Machine-learning estimates, not calculations

Formula	Space group	Case	Method	Result
β-gallium sesquioxide	-	defect pair of the Li interstitial and As substituting for O (Liᵢ–As_O)	ML-estimated HSE06	E_bind (EF at midgap, energy cost of separating the pair) -0.05 eV
bixbyite In2O3	Ia-3	La on In's site next to Zn on In's site	ML-predicted HSE06	E_bind (La_In[0] + Zn_In[0] ⇌ (La_In-Zn_In)[0], energy cost of separating the pair) 0.43 eV